## orthorhombic Sc4Bi3S (scandium bismuth sulfide) (Cmmm, #65)
ML-r²SCAN+rVV10 results
light transmittance τ_v of a 10 nm layer: 30.2 %

## monoclinic V3N (vanadium nitride) (P21, #4)
ML-r²SCAN results
light transmittance τ_v of a 10 nm layer: 15.5 %

## tetragonal Ca-Cr-Al compound CaCrAl5 (P4/mmm, #123)
ML-r²SCAN results
light transmittance τ_v of a 10 nm layer: 18.2 %

## cubic Sc-Mn-Nb-Cr compound ScMn2Nb3Cr2 (F-43m, #216)
ML-r²SCAN results
light transmittance τ_v of a 10 nm layer: 15.4 %

## monoclinic Zn-Sn compound ZnSn2 (C2/m, #12)
ML-r²SCAN results
light transmittance τ_v of a 10 nm layer: 12.1 %

## PtMg5 (Cmmm)
ML-r²SCAN results
light transmittance τ_v of a 10 nm layer: 23.3 %

## tetragonal Ti9S2 (titanium sulfide) (I41/amd, #141)
ML-r²SCAN results
light transmittance τ_v of a 10 nm layer: 20.2 %

## monoclinic V-Pd compound V5Pd2 (C2/m, #12)
ML-r²SCAN results
light transmittance τ_v of a 10 nm layer: 15.5 %

## orthorhombic Y2MgGe2 (yttrium magnesium germanide) (Cmmm, #65)
ML-r²SCAN results
light transmittance τ_v of a 10 nm layer: 24.2 %

## Au4GaBiSb2 (I4/mmm)
ML-r²SCAN results
light transmittance τ_v of a 10 nm layer: 14.8 %

## tetragonal Y-Nd-Cu compound YNdCu2 (P4/mmm, #123)
ML-r²SCAN results
light transmittance τ_v of a 10 nm layer: 42.8 %

## tetragonal Zr-Ni-Al compound Zr4Ni5Al (P4/m, #83)
ML-r²SCAN results
light transmittance τ_v of a 10 nm layer: 21.2 %

## cubic Ce-In compound CeIn3 (Pm-3m, #221)
ML-r²SCAN results
light transmittance τ_v of a 10 nm layer: 21.1 %

## tetragonal CaFe2NiC (calcium iron nickel carbide) (P4/mmm, #123)
ML-r²SCAN results
light transmittance τ_v of a 10 nm layer: 31.3 %

## monoclinic Mg8Be3InGa3Mo (P21/m, #11)
ML-r²SCAN results
light transmittance τ_v of a 10 nm layer: 15.2 %

## hexagonal Cs2Sc6Te9 (cesium scandium telluride) (P-62m, #189)
ML-r²SCAN+rVV10 results
light transmittance τ_v of a 10 nm layer: 56.9 %

## cubic Th-Cd compound ThCd3 (Fm-3m, #225)
ML-r²SCAN results
light transmittance τ_v of a 10 nm layer: 22.7 %

## ZrAlB4 (Pbam)
ML-r²SCAN results
light transmittance τ_v of a 10 nm layer: 32.0 %

## ScFe2Si3 (I4/mmm)
ML-r²SCAN results
light transmittance τ_v of a 10 nm layer: 27.8 %

## TaSc4Ga (P4/ncc)
ML-r²SCAN results
light transmittance τ_v of a 10 nm layer: 30.2 %

## tetragonal Sc-Pd-In compound Sc4PdIn3 (P4/mmm, #123)
ML-r²SCAN results
light transmittance τ_v of a 10 nm layer: 29.1 %

## rhombohedral Mg-Ni-Ga compound Mg4Ni3Ga (R-3m, #166)
ML-r²SCAN results
light transmittance τ_v of a 10 nm layer: 28.0 %

## cubic Nb-Ru-Rh-Zn compound NbRuRhZn (F-43m, #216)
ML-r²SCAN results
light transmittance τ_v of a 10 nm layer: 14.3 %

## TaCa2Rh (I-4m2)
ML-r²SCAN results
light transmittance τ_v of a 10 nm layer: 33.7 %